Estimated by a model fitted to DFT

R3̄m KYS₂(0001) with a P2₁/c LaVO₄(001) overlayer
functional: ML-predicted r²SCAN+rVV10
work of separation: 0.36 J/m²

P6₃/mmc Re(101̄0) with a P6₃/mmc C(0001) overlayer
functional: ML-predicted r²SCAN+rVV10
work of separation: 0.79 J/m²

Pbca PdS₂(001) with an I4/mmm NbPd₃(001) overlayer
functional: ML-predicted r²SCAN+rVV10
remark: this method failed a lab check: work of separation
work of separation: 2.36 J/m²

Fm3̄m ZrO₂(110) with a R3̄m RbHoO₂(101̄4) overlayer
functional: ML-predicted r²SCAN+rVV10
work of separation: 1.65 J/m²

Cc Cu₂SiSe₃(010) with a Pmmn TaNi₃(001) overlayer
functional: ML-predicted r²SCAN+rVV10
remark: this method failed a lab check: work of separation
work of separation: 2.44 J/m²

Rh(001) on TiC(110) (rock salt structure)
functional: ML-predicted r²SCAN+rVV10
remark: this method has passed no lab check, and failed one on pairs that react
work of separation: 5.37 J/m²

Pnma Ir₂Si(001) with a Fm3̄m Cu(111) overlayer
functional: ML-predicted r²SCAN+rVV10
work of separation: 3.35 J/m²

Cmc2₁ Sr₂Nb₂O₇(010) with a Pm3̄m TmAu(110) overlayer
functional: ML-predicted r²SCAN+rVV10
remark: this method failed a lab check: work of separation
work of separation: 1.54 J/m²

Pna2₁ BiInO₃(010) with an Im3̄m V(110) overlayer
functional: ML-predicted r²SCAN+rVV10
remark: this method failed a lab check: work of separation
work of separation: 3.95 J/m²

Im3̄m W(110) with a P6₃/mmc Mo₂GaC(0001) overlayer
functional: ML-predicted r²SCAN+rVV10
work of separation: 5.84 J/m²

P2₁/m ZrS₃(001) with a P4₂/mnm Ti₂N(210) overlayer
functional: ML-predicted r²SCAN+rVV10
remark: this method failed a lab check: work of separation
work of separation: 3.14 J/m²

Cu(001) coating on In₂O₃(110) (bixbyite structure)
functional: ML-predicted r²SCAN+rVV10
remark: this method failed a lab check: a work of adhesion's change between two substrates
work of separation: 1.72 J/m²